compound	symmetry	method	effective mass of electrons [m0]
Li2AmCl5	Cm	ML-r²SCAN+rVV10	13.8
Tl2HgPdCl6	No. 12	ML-r²SCAN+rVV10	1.56
Y3O3TeCl	No. 129	ML-r²SCAN+rVV10	0.90
SrCaH20C8N16O12	No. 11	ML-r²SCAN+rVV10	15.5
palladium sulfate	No. 9	ML-r²SCAN+rVV10	2.76
Ba3Si2Se2	No. 11	ML-r2SCAN meta-GGA	0.79
Sr2Cu2HfSe5	No. 12	ML-r2SCAN meta-GGA	0.45
SrGd2ZnO5	No. 127	ML-r2SCAN meta-GGA	0.83
Na5Hf2F13	No. 12	ML-r2SCAN meta-GGA	0.68
NaC2Ge4(GeH)·H2Ge	No. 43	ML-r2SCAN meta-GGA	0.36
Mg2ZrPa4PdO16	No. 58	ML-r2SCAN meta-GGA	5.7
Fr9InGa2P6	No. 155	ML-r²SCAN+rVV10	0.255
Ba2ZrSe4	No. 139	ML-r²SCAN+rVV10	0.239
C9H12N4O2S	No. 12	ML-r²SCAN+rVV10	5.0
Sc2WO6	No. 15	ML-r2SCAN meta-GGA	4.6
ZnAs2H4Se2F17	No. 2	ML-r²SCAN+rVV10	17.2